Estimates, from a fitted model

# ML-estimated bulk modulus B [GPa]; ML-estimated Debye temperature Θ_D [K]; ML-estimated highest zone-centre phonon frequency [meV]
Li6Tm2Ti2B2O13: 95, 535, 140
CaTeIrO6: 100, 367, 89
PrInTe3: 42.3, 178, 21
Ti0.28W0.72B2: 310, 680, 110
Ba0.27Ca0.73F2: 71, 412, 46
BaSrMgSi2O7: 89, 449, 130
YP6: 60, 411, 64
LaYSn2C2N6: 79, 325, 210
NaTlS2: 28.2, 190, 40
CaHf(SiO3)3: 139, 561, 140
Ca2Mn9O14: 147, 515, 85
In2La(PO4)3: 90, 449, 140
Zn0.94Co0.06O: 143, 421, 72
Eu2MgSb2: 40.4, 210, 26
SrBiClS2: 41.7, 209, 36
Na4H4W5Se2O23: 42.0, 293, 210